Properties predicted by machine learning for real and hypothetical materials (not calculations).

According to ML-r2SCAN+rVV10, TlFr4Br5 [I4] has a hole mass of 2.55 m_e.
At the ML-r2SCAN+U level, Mo7Ag7Cd7TiF45 [R3] shows a hole mass of 20.7 m_e.